# Values estimated by a neural network (not simulated directly)

When Ga2ZnRu (space group Fm-3m, no. 225) is calculated with ML-r2SCAN meta-GGA, the elastic constant (C44) is 60 GPa.
We ran ML-r2SCAN meta-GGA on Sr2Ba2SbPH2 (space group Fmmm, no. 69) (for T = 300 K) and found that its lattice thermal conductivity in 100 nm grains is 1.4 W/(m K).